Values estimated by a neural network for known or invented materials (not first-principles results)

ML-r2SCAN+U run on Au3 Na3 O10 Ti2 (space group P-1, triclinic) finished: magnetization M = 0.00 μB per atom
ML-HSEsol run on Cu30PtTe24S5 (space group C2) finished: magnetization M = 0.00 μB per atom